Machine-learning estimates, not calculations

Task: estimate the ML-r²SCAN+rVV10 result for Cs₂SnCl₆(100) [Fm3̄m] on top of SrO₂(001) [I4/mmm].
Answer: work of separation 0.19 J/m²

Q: What does ML-r²SCAN+rVV10 give for Na(100) [Im3̄m] on top of PrCd(100) [Pm3̄m]?
A: The work of separation is 0.84 J/m².

Q: What does ML-r²SCAN+rVV10 give for Zr₅Si₃(101̄0) [P6₃/mcm] on top of Bi₂TeO₆(010) [Cmce] (remark: this method failed a lab check: work of separation)?
A: The work of separation is 5.47 J/m².

Q: What does ML-r²SCAN+rVV10 give for Pnma ScAlO3(100) on R-3m B6P(10-11)?
A: The work of separation is 2.35 J/m².

Task: estimate the ML-r²SCAN+rVV10 result for Hf₂Ge(211) [I4/mcm] on top of V₃Si(100) [Pm3̄n].
Answer: work of separation 3.89 J/m²

Task: estimate the ML-r²SCAN+rVV10 result for AlN(0001)A [P6₃mc] on top of SrMnO₃(110) [Pm3̄m].
Answer: work of separation 3.27 J/m²

Q: What does ML-r²SCAN+rVV10 give for ScNi₂(110) [Fd3̄m] on top of LaPb₃(100) [Pm3̄m]?
A: The work of separation is 2.66 J/m².

Task: estimate the ML-r²SCAN+rVV10 result for NbAs₂(001) [C2/m] on top of Ni(100) [Fm3̄m].
Answer: work of separation 3.77 J/m²

Q: What does ML-r²SCAN+rVV10 give for Nb₅N₆(101̄0) [P6₃/mcm] on top of Sr₃BiN(100) [Pm3̄m] (remark: this method failed a lab check: work of separation)?
A: The work of separation is 2.36 J/m².

Q: What does ML-r²SCAN+rVV10 give for Pm-3m Cu3Au(111) on P6/mmm La10Si8O3(10-10)?
A: The work of separation is 2.37 J/m².

Task: estimate the ML-r²SCAN+rVV10 result for Pd₂Si(101̄0) [P6̄2m] on top of NbC(100) [Fm3̄m].
Answer: work of separation 2.22 J/m²

Q: What does ML-r²SCAN+rVV10 give for Ba₂ZnN₂(001) [I4/mmm] on top of CoO(100) [Fm3̄m]?
A: The work of separation is 1.06 J/m².

Q: What does ML-r²SCAN+rVV10 give for NiAl(110) [Pm3̄m] on top of InSb(110) [F4̄3m] (remark: this method failed a lab check: work of separation)?
A: The work of separation is 1.31 J/m².

Q: What does ML-r²SCAN+rVV10 give for Sb₂Te(0001) [P3̄m1] on top of TiB(001) [Pnma]?
A: The work of separation is 1.96 J/m².

Q: What does ML-r²SCAN+rVV10 give for TiC(100) [Fm3̄m] on top of Pd₁₃Te₃(100) [Fd3̄m]?
A: The work of separation is 2.12 J/m².

Q: What does ML-r²SCAN+rVV10 give for Cr₃Si(100) [Pm3̄n] on top of Th(111) [Fm3̄m]?
A: The work of separation is 3.57 J/m².